Neural-network predictions for possibly hypothetical materials.

Task: estimate the ML-DD-RSH-CAM result for interstitial In in In2TeS4 [I4/m] (remark: further charges may be stable).
Answer: (0/+1) donor level above the valence band 2.35 eV

Q: What does ML-DFT (r2SCAN) give for Ba₂Ca₈Bi₁₄O₄₅ [C2/m]?
A: The ε(0) is 14.9.

Task: estimate the ML-DFT (r2SCAN) result for RbPO2 [Pbcm].
Answer: predicted VBM–CBM gap 4.08 eV

Q: What does ML-r2SCAN+rVV10 give for Sr₂SeBr₂ [P3̄m1]?
A: The conduction-band effective mass is 0.56 m_0.

Q: What does ML-r2SCAN+rVV10 give for a-Ge₁₆As₁₁Se₃₇S₃₆ (remark: a learned potential made the glass)?
A: The E is 12.8 GPa.

Q: What does an ML model of a learned potential give for amorphous As23S56Te21?
A: The volumetric mass density is 3.59 g/cm³.

Task: estimate the ML-r2SCAN+U result for AlGeBiO₄ [P2₁/m] (remark: without LO-TO splitting).
Answer: ω_max(Γ) 771 cm-1

Q: What does ML-DFT (r2SCAN) give for Zr3In on N-terminated diamond(001)?
A: The areal energy density of the interface is 0.96 J m⁻².

Task: estimate the ML-r2SCAN+rVV10 with HSE06 band edges result for P4/nmm SrTiN2(001) on R3m MoS2(0001).
Answer: valence-band offset (SrTiN₂ minus MoS₂) 0.72 eV

Q: What does ML-DFT (r2SCAN) give for Mg₃Al₄Ga₉Ag₈ [P4/nmm]?
A: The unscreened plasma frequency is 5.41 eV.

Task: estimate the ML-DFT-PBEsol result for ClHfTa₂N₄ [P3̄m1].
Answer: bulk modulus B0 79 GPa

Task: estimate the ML-hybrid DFT (HSE06) result for a-Si₅₀Te₅₀ (remark: a learned potential made the glass).
Answer: predicted gap without tail states 1.69 eV

Task: estimate the ML-DFT (r2SCAN) result for K10Mg4CdSn2Pb3 [P-1].
Answer: formation energy per atom -0.23 eV/atom

Task: estimate the ML-DFT (r2SCAN) result for Li₂Ga₃Si₅ [Ibam].
Answer: predicted VBM–CBM gap 0.00 eV

Task: estimate the ML-r2SCAN+rVV10 result for CsLiAgSbS₄ [P4₂nm].
Answer: formation energy per atom -0.76 eV/atom

Task: estimate the ML-DFT (r2SCAN) result for amorphous Al53Sr26Ti16Si5 oxide (remark: a learned potential made the glass).
Answer: predicted band gap including tail states 3.63 eV